{"formula": "Cu2Al9Nb17B4", "sg": "P63/mcm, no. 193", "xc": "ML-DFT-r2SCAN", "predicted bandgap [eV]": 0.00}
{"formula": "Bi8In9ZnBe3Ti12", "sg": "R-3m, no. 166", "xc": "ML-r2SCAN+rVV10", "predicted bandgap [eV]": 0.00}
{"formula": "Co32Fe21Ga7Mn3As", "sg": "R-3m, no. 166", "xc": "ML-DFT-r2SCAN", "predicted bandgap [eV]": 0.00}
{"formula": "CdRe2Ti3", "sg": "P4/mmm, no. 123", "xc": "ML-DFT-r2SCAN", "predicted bandgap [eV]": 0.00}